Properties predicted by machine learning for materials that may not exist.

According to ML-r2SCAN with HSE06 band edges, Rh on Ga's site in Ga2GeSe [I-42d] (in the growth that favours it most) (remark: further charges may be stable) has a formation energy with the Fermi level at midgap of 2.75 eV.

At the ML-r2SCAN level, Al₂O₆V₃ [Fddd, #70] shows a m_h* of 8.4 mₑ.

According to ML-r2SCAN+rVV10 with HSE06 band edges, monolayer PbI2 on Nb2CS2 (remark: this method failed a lab check) has an electron Schottky barrier of 1.57 eV.

According to ML-r2SCAN, Sr4CaIn3Cu4Rh4 [I-42m] has an ω_p of 3.06 eV.

At the ML-r2SCAN level, amorphous Hf62Zr22Al13Si3 oxide (remark: a learned potential made the glass) shows a static relative permittivity of 18.4.

At the ML-r2SCAN with HSE06's shift level, HfO₂-SiO₂-La₂O₃-Al₂O₃ glass (21.6 mol% SiO₂, 10.2 mol% La₂O₃ and 9.6 mol% Al₂O₃, balance HfO₂) (remark: a learned potential made the glass; this method failed a lab check) shows an estimated Tauc-plot optical bandgap of 5.82 eV.

At the ML-HSE06 + spin-orbit coupling level, In0.6875Ga0.3125As/Al0.625Ga0.375Sb on InAs0.0625P0.9375(110) (remark: this method failed a lab check) shows a conduction band lineup (Al₀.₆₂₅Ga₀.₃₇₅Sb measured from In₀.₆₈₇₅Ga₀.₃₁₂₅As) of 0.86 eV.

At the ML-r2SCAN+rVV10 level, Se₅₂S₃₁As₁₇ glass (remark: a learned potential made the glass) shows a density ρ of 3.62 g/cm³.

According to ML-HSE06, FTl [Pbcm, #57] has a high-frequency dielectric constant of 4.20.

At the ML-r2SCAN level, Na₂O₃V [Cmc2₁, #36] shows an average electron effective mass of 7.3 mₑ.

According to ML-r2SCAN+rVV10, SnO₂-WO₃ glass (35 mol% WO₃, balance SnO₂) (remark: a learned potential made the glass) has a density ρ of 6.39 g/cm³.

At the ML-r2SCAN+rVV10 level, TiO₂-CaO glass (45 mol% CaO, balance TiO₂) (remark: a learned potential made the glass) shows an energy of formation of -3.37 eV/atom.